Estimates from a network trained on simulations for materials that may not exist:

ML-r2SCAN+rVV10 run on Al (111) on β-W (111) finished: contact potential difference = -0.34 eV
ML-r2SCAN+rVV10 run on Hf (10-11) on ScPd3 (111) finished: contact potential difference = -0.50 eV
ML-r2SCAN+rVV10 run on In (001) on monoclinic MoO2 (10-1) finished: contact potential difference = -0.98 eV
ML-r2SCAN+rVV10 run on SrPd2 (110) on Ti2N (111) finished: contact potential difference = -0.48 eV
ML-r2SCAN+rVV10 run on Ti4O5 (001) on TaP (001) finished: contact potential difference = -2.45 eV
ML-r2SCAN+rVV10 run on I4/mmm VNi3(001) on Fm-3m Ag(100), fit 2 finished: contact potential difference = 0.54 eV
ML-r2SCAN+rVV10 run on In (101) on WC (11-20), lattice match 4 finished: contact potential difference = -0.80 eV
ML-r2SCAN+rVV10 run on SrSn (010) on TaN (11-20) (P-62m) finished: contact potential difference = -3.48 eV